Estimates, from a fitted model

For each compound: ML-estimated formation enthalpy [eV/atom]; ML-estimated thermal conductivity [W/(cm K)]
cobalt diboride: -0.19 0.40
SbNH2: 0.08 0.061
Rh3C: -0.01 0.22
IClPb: -0.9 0.0050
GaSb12: -0.03 0.041
MoCo2 (No. 194): -0.04 0.20
K10Ti2Re3F30: -3.0 0.012
I6F6: -0.9 0.012